Surrogate-model predictions

When P63/mmc Cr2AlC(10-10) on Pm-3m FeCo(110) is calculated with ML-predicted r2SCAN+rVV10, the interface separation energy is 3.08 J m-2.
When Fm-3m Pb(110) on R-3m As(0001) is calculated with ML-predicted r2SCAN+rVV10, the interface separation energy is 0.53 J m-2.
When Rh(001)/Al-ended AlB2(0001) (aluminium diboride type) is calculated with ML-predicted r2SCAN+rVV10 (remark: this method has passed no lab check, and failed one on pairs that react), the work of interfacial separation per unit area is 5.87 J m-2.
We ran ML-predicted r2SCAN+rVV10 on a R-3m Bi(0001)/Im-3m Nb(110) junction and found that its interface separation energy is 1.47 J m-2.
We ran ML-predicted r2SCAN+rVV10 on Y(0001) on ZrO2(110) (polar orthorhombic hafnia structure) (remark: this method failed a lab check: a work of adhesion's change between two substrates) and found that its work of interfacial separation per unit area is 2.36 J m-2.
When a R-3m PtCoO2(01-12)/I-42d CuInS2(110) junction is calculated with ML-predicted r2SCAN+rVV10 (remark: this method failed a lab check: work of separation), the interface separation energy is 1.09 J m-2.
When a Fm-3m Ir(100)/Pnma IrSi(011) junction is calculated with ML-predicted r2SCAN+rVV10, the interface separation energy is 4.54 J m-2.
When Fd-3m HfW2(100) on Pm-3n Nb3Te(110) is calculated with ML-predicted r2SCAN+rVV10, the interface separation energy is 5.85 J m-2.
When a P4/mmm NbRu(101)/P63/mmc LiO(10-12) junction is calculated with ML-predicted r2SCAN+rVV10 (remark: this method failed a lab check: work of separation), the interface separation energy is 7.08 J m-2.
We ran ML-predicted r2SCAN+rVV10 on a P4/mmm TaRu(110)/P4/mmm BaNb7O9(001) junction and found that its interface separation energy is 2.41 J m-2.
When an I4/mcm Ta2Si(112)/I4/mcm Ta2Ni(110) junction is calculated with ML-predicted r2SCAN+rVV10, the interface separation energy is 6.22 J m-2.
When a P63/mmc Re(0001)/Fm-3m Ni(100) junction is calculated with ML-predicted r2SCAN+rVV10, the interface separation energy is 5.46 J m-2.
We ran ML-predicted r2SCAN+rVV10 on P63/mmc V2GaC(10-10) on P3121 BaZnO2(01-12) (remark: this method failed a lab check: work of separation) and found that its interface separation energy is 1.19 J m-2.
When a Pm-3m PdCu3(100)/Pm-3m LiTl(110) junction is calculated with ML-predicted r2SCAN+rVV10, the interface separation energy is 2.33 J m-2.
When I4/m Ba2CaWO6(110) on P4/nmm AgLaOS(102) is calculated with ML-predicted r2SCAN+rVV10, the interface separation energy is 1.13 J m-2.
We ran ML-predicted r2SCAN+rVV10 on I4/mcm Fe2B(211) on Pm-3m LaPb3(110) and found that its interface separation energy is 1.98 J m-2.
When TiN(001)/HfSi2(101) (C49 type) is calculated with ML-predicted r2SCAN+rVV10 (remark: this method has passed no lab check, and failed one on pairs that react), the work of interfacial separation per unit area is 1.5 J m-2.
When a Pnma Pd3B(001)/R-3m KLaO2(10-14) junction is calculated with ML-predicted r2SCAN+rVV10 (remark: this method failed a lab check: work of separation), the interface separation energy is 0.84 J m-2.
When an I4/mcm Zr2Ni(211)/P63/mmc InSe(0001) junction is calculated with ML-predicted r2SCAN+rVV10 (remark: this method failed a lab check: work of separation), the interface separation energy is 2.44 J m-2.
We ran ML-predicted r2SCAN+rVV10 on a Pm-3m LaPd3(111)/P-3m1 NiTe2(0001) junction and found that its interface separation energy is 1.6 J m-2.
We ran ML-predicted r2SCAN+rVV10 on a P-3m1 PtTe2(0001)/Pnma YAlO3(110) junction (remark: this method failed a lab check: work of separation) and found that its interface separation energy is 0.38 J m-2.
We ran ML-predicted r2SCAN+rVV10 on AgMg(110)/PdCoO2(01−11) (delafossite type) (remark: this method has passed no lab check, and failed one on pairs that react) and found that its work of interfacial separation per unit area is 2.56 J m-2.
When a R-3m RbErS2(10-14)/Pnma BaCu2S2(001) junction is calculated with ML-predicted r2SCAN+rVV10, the interface separation energy is 1.4 J m-2.
We ran ML-predicted r2SCAN+rVV10 on P6/mmm YCo5(11-21) on I-42m Cu2CdSnTe4(001) (remark: this method failed a lab check: work of separation) and found that its interface separation energy is 2.18 J m-2.
We ran ML-predicted r2SCAN+rVV10 on a Fm-3m Pt(110)/Pbcm CaNb2O4(100) junction (remark: this method failed a lab check: work of separation) and found that its interface separation energy is 2.44 J m-2.
We ran ML-predicted r2SCAN+rVV10 on Cmcm ZrSi2(001) on P6/mmm YB2(10-11) and found that its interface separation energy is 2.18 J m-2.
We ran ML-predicted r2SCAN+rVV10 on a F-43m CdS(110)/P3121 BaZnO2(10-10) junction and found that its interface separation energy is 1.19 J m-2.
We ran ML-predicted r2SCAN+rVV10 on a Cmcm YSi(010)/I4/mmm Bi2O2Te(103) junction (remark: this method failed a lab check: work of separation) and found that its interface separation energy is 1.74 J m-2.
We ran ML-predicted r2SCAN+rVV10 on Fm-3m Au(110) on Immm CsS(101) (remark: this method failed a lab check: work of separation) and found that its interface separation energy is 0.64 J m-2.
We ran ML-predicted r2SCAN+rVV10 on a P63/mmc Ti2AlN(0001)/Pm-3m BaNbO3(111) junction and found that its interface separation energy is 2.86 J m-2.
When P4/mbm Nb3Si2(111) on I4/mmm TiAl3(101) is calculated with ML-predicted r2SCAN+rVV10, the interface separation energy is 3.81 J m-2.
We ran ML-predicted r2SCAN+rVV10 on a Pnma FeB(210)/C2/m CoGe(001) junction and found that its interface separation energy is 3.48 J m-2.